Estimated by a model fitted to DFT

| Compound | Symmetry | Case | Method | Remark | Result |
|---|---|---|---|---|---|
| HfZrO4 | Pc | In on Hf's site next to Si on O's site, an ordered alloy | ML-HSE06 | shallow levels aren't counted | (−/3−) defect level above the top of the valence band 3.6 eV |
| ferroelectric orthorhombic hafnium dioxide | - | phosphorus–titanium complex (PO–TiHf) | surrogate HSE06 | - | E$_{bind}$ (isolated defects minus complex) for P$_\text{O}$ (q = +5) + Ti$_\text{Hf}$ (q = 0) → (P$_\text{O}$–Ti$_\text{Hf}$) (q = +5) 1.51 eV |
| alpha-quartz silicon(IV) oxide | - | scandium–yttrium complex (ScSi–YSi) | ML-predicted HSE06 | - | E$_{bind}$ (isolated defects minus complex) for Sc$_\text{Si}$ (q = -1) + Y$_\text{Si}$ (q = -1) → (Sc$_\text{Si}$–Y$_\text{Si}$) (q = -2) -1 eV |
| ceria (CeO2) | Fm-3m | Sb on Ce's site next to a vacancy of Ce | ML-predicted HSE06 | shallow levels aren't counted | (3−/5−) defect level above the top of the valence band 3.4 eV |
| 4H-carborundum | - | aluminum–potassium complex (Al$_\text{Si}$–K$_\text{i}$) | ML-HSE06 | - | E$_{bind}$ (isolated defects minus complex) for Al$_\text{Si}$ (q = -1) + K$_\text{i}$ (q = +1) → (Al$_\text{Si}$–K$_\text{i}$) (q = 0) 0.66 eV |
| β-gallia | - | germanium–niobium complex (GeGa–NbGa) | estimated HSE06 | shallow levels aren't counted | (2+/+) defect level above the top of the valence band 3.26 eV |
| rutile titanium(IV) oxide | - | fluorine–nitrogen complex (F$_\text{O}$–N$_\text{i}$) | estimated HSE06 | - | E$_{bind}$ (isolated defects minus complex) for F$_\text{O}$ (q = +1) + N$_\text{i}$ (q = +4) → (F$_\text{O}$–N$_\text{i}$) (q = +5) -0.04 eV |
| α-quartz GeO2 | P3121 | Al on Ge's site next to interstitial Fe | surrogate HSE06 | - | E$_{bind}$ (isolated defects minus complex) for Al$_\text{Ge}$ (q = -1) + Fe$_\text{i}$ (q = +2) → (Al$_\text{Ge}$–Fe$_\text{i}$) (q = +1) 2.24 eV |